crystal & space group & functional & remark & SOC-corrected r2SCAN band gap [eV] \\
\hline
GaAgCl4 & I-4 & ML-r2SCAN with spin–orbit coupling & - & 3.64 \\
TaKBr3F3 & R3m & ML-r2SCAN with spin–orbit coupling & - & 3.06 \\
CeSr2S4 & Pbam & ML-r2SCAN with spin–orbit coupling & - & 1.16 \\
K3TeCl & P21/m & ML-r2SCAN with spin–orbit coupling & - & 2.24 \\
ZrGeSeS3 & Pmn21 & ML-r2SCAN with spin–orbit coupling & - & 0.85 \\
C11H13NO3 & P21 & ML-r2SCAN with spin–orbit coupling & - & 3.85 \\
ordered Cs0.75Na0.25Se & Immm & ML-r2SCAN with spin–orbit coupling & - & 1.02 \\
RbK2AcI6 & R3 & ML-r2SCAN with spin–orbit coupling & - & 4.22 \\
Cs2(SeH)F & P4/nmm & ML-r2SCAN with spin–orbit coupling & - & 3.27 \\
Ni3Rb2Se4 & Fmmm & ML-r2SCAN with spin–orbit coupling & - & 0.81 \\
C12H16Cs2NiN12O16 & C2/m & ML-r2SCAN with spin–orbit coupling & - & 3.24 \\
Cs5SbO4F2 & Amm2 & ML-r2SCAN with spin–orbit coupling & - & 3.68 \\
KRb2Na3I6 & C2 & ML-r2SCAN with spin–orbit coupling & - & 4.19 \\
Nb2SrGe3Se12 & I-4 & ML-r2SCAN with spin–orbit coupling & - & 1.26 \\
C12H8Cl2LiO8P & P-1 & ML-r2SCAN with spin–orbit coupling & - & 3.13 \\
BeCsF3 & Cmm2 & ML-r2SCAN with spin–orbit coupling & - & 8.00 \\
NbMg2Ca3SbN4 & C2/c & ML-r2SCAN with spin–orbit coupling & - & 0.58 \\
RhAcC2 & P41 & ML-r2SCAN with spin–orbit coupling & - & 0.17 \\
TiGeP2O8 & P21/m & ML-r2SCAN with spin–orbit coupling & - & 2.39 \\
LiYSeS & P21 & ML-r2SCAN with spin–orbit coupling & - & 2.31 \\
Rh4GaLiO8 & F-43m & ML-r2SCAN with spin–orbit coupling & - & 1.16 \\
RuGe4O12 & I41/acd & ML-r2SCAN with spin–orbit coupling & - & 0.83 \\
DyTlCl4 & C2/c & ML-r2SCAN with spin–orbit coupling & 4f levels left out & 4.20 \\
AlGaBa2S5 & Cmc21 & ML-r2SCAN with spin–orbit coupling & - & 2.30 \\